Surrogate-model predictions for known or invented materials.

Calculations on amorphous Ge11Se6Te83 with ML-r2SCAN with HSE06's shift (remark: a learned potential made the glass; this method failed a lab check) yield a predicted Tauc bandgap E_g of 0.58 eV.